Every entry in this file is a machine-learned estimate of what the listed functional would return, not a calculated or measured result. Some random noise has been added.

In ML-estimated HSE06 hybrid DFT, the binding energy (positive if they attract) (between neutral defects) associated with the ruthenium–tungsten complex (Ru_Si–W_Ge) in zinc blende Si0.5Ge0.5 (ordered arrangement of the alloy atoms) is 1.32 eV.
Turning to tungsten on the Te sublattice next to the iron adatom in single-layer MoTe2, the ML-estimated HSE06 hybrid DFT neutral binding energy (referenced to the two isolated neutral defects, positive if pairing is favoured) amounts to 1.38 eV.
When the W interstitial paired with Ca at a substitutional site in Si is treated with ML-estimated HSE06 hybrid DFT, the Eb for neutral defects (positive = bound) is about 2.51 eV.
Result for a vacancy–Cl defect pair (V_Ge–Clᵢ) in α-quartz GeO₂ (P3₁21, no. 152), ML-estimated HSE06 hybrid DFT level, E_bind (neutral pair from neutral constituents, energy released on pairing): 6.1 eV.
In the case of a complex of a Na-for-Ga substitution and a Sb-for-O substitution in monoclinic Ga2O3, the E_b for neutral defects (positive means attraction) from ML-estimated HSE06 hybrid DFT is about 4.44 eV.
Property: relaxed interfacial work of separation; system: the interface between Cu(001) and TaN(001) (rock salt type) containing manganese at a dose of 2.1e14 cm^-2 (remark: this method has passed no lab check, and failed one on pairs that react); ML-estimated r²SCAN+rVV10 value: about 3.4 J/m^2.
Going by ML-estimated HSE06 hybrid DFT, the pairing energy (neutral pair from neutral constituents, energy cost of separating the pair) for Sb on Zn's site next to Te on O's site in InGaZnO4 (P2/m, an ordered alloy) should be about -0.11 eV.
For the relaxed adhesion energy (work per area to split the interface, minimized over which surface keeps the impurity) of the Ag(111)/rutile-type IrO2(110) interface after the addition of a sheet density of 1.1e15 chlorine atoms per cm² (remark: this method has passed no lab check, and failed one on pairs that react), ML-estimated r²SCAN+rVV10 yields about 1.8 J/m^2.
